# Learned estimates of DFT results for known or invented materials (not simulated directly)

With ML-HSE06, we obtain for a substitutional Ge impurity at the Sb site (GeSb) in antimony triselenide (Sb2Se3) (space group C2/m) (remark: further charges may be stable) a charge-state transition level (0/-1) referenced to the VBM of 0.11 eV. Calculations on a substitutional F impurity at the S site (FS) in barium trisulfide (BaS3) (space group P-421m) with ML-r²SCAN+rVV10 with HSE06 band edges (remark: further charges may be stable) yield a charge-state transition level (0/-1) referenced to the VBM of 0.85 eV. With ML-r²SCAN with HSE06 band edges, we obtain for a substitutional Zn impurity at the Ga site (ZnGa) in chalcopyrite GaAlN2 (remark: further charges may be stable) a charge-state transition level (0/-1) referenced to the VBM of 0.98 eV. Calculations on Br on O's site in Au2O(SeO3)2 (space group Pba2) with ML-HSE06 (remark: further charges may be stable) yield a charge-state transition level (0/-1) referenced to the VBM of 2.42 eV. With ML-HSE06, we obtain for a substitutional P impurity at the Si site (PSi) in Li2MgSiTe4 (space group I-42m) (remark: further charges may be stable) a charge-state transition level (0/-1) referenced to the VBM of 1.65 eV. With ML-r²SCAN with HSE06 band edges, we obtain for a substitutional vanadium impurity at the Bi site in BiBO (BiB3O6) (space group P21/c) (remark: further charges may be stable) a charge-state transition level (0/-1) referenced to the VBM of 3.29 eV. With ML-r²SCAN with HSE06 band edges, we obtain for a substitutional N impurity at the P site (NP) in Ga2AsP (space group P-4m2) (remark: further charges may be stable) a charge-state transition level (0/-1) referenced to the VBM of 1.66 eV. With ML-HSE06, we obtain for a substitutional N impurity at the As site (NAs) in luzonite-type InGa3As4 (remark: further charges may be stable) a charge-state transition level (0/-1) referenced to the VBM of 1.31 eV. Calculations on a substitutional C impurity at the O site (CO) in barium bromate (Ba(BrO3)2) (space group Fdd2) with ML-HSE06 (remark: further charges may be stable) yield a charge-state transition level (0/-1) referenced to the VBM of 4.07 eV. Calculations on a substitutional Li impurity at the Te site (LiTe) in Cu3NbTe2Se2 (space group Cmm2) with ML-r²SCAN+rVV10 with HSE06 band edges (remark: further charges may be stable) yield a charge-state transition level (0/-1) referenced to the VBM of 1.05 eV. Calculations on a substitutional As impurity at the O site (AsO) in TaOI2 (space group C2/m) with ML-r²SCAN+rVV10 with HSE06 band edges (remark: further charges may be stable) yield a charge-state transition level (0/-1) referenced to the VBM of 0.92 eV. With ML-r²SCAN with HSE06 band edges, we obtain for a substitutional B impurity at the Ge site (BGe) in Ge7Si9 (space group Pm) (remark: further charges may be stable) a charge-state transition level (0/-1) referenced to the VBM of 0.01 eV. Calculations on a substitutional Bi impurity at the Te site (BiTe) in Ga2TeF4 (space group P21) with ML-HSE06 (remark: further charges may be stable) yield a charge-state transition level (0/-1) referenced to the VBM of 1.28 eV. With ML-DD-RSH-CAM, we obtain for Al on Si's site in Ru2Si3 (space group Pbcn) (remark: further charges may be stable) a charge-state transition level (0/-1) referenced to the VBM of 0.00 eV. Calculations on C on Se's site in BeSe (space group F-43m) with ML-DD-RSH-CAM (remark: further charges may be stable) yield a charge-state transition level (0/-1) referenced to the VBM of 0.86 eV. Calculations on a substitutional Pb impurity at the Mo site (PbMo) in ZnMoTeO6 (space group P21/m) with ML-r²SCAN with HSE06 band edges (remark: further charges may be stable) yield a charge-state transition level (0/-1) referenced to the VBM of 1.61 eV.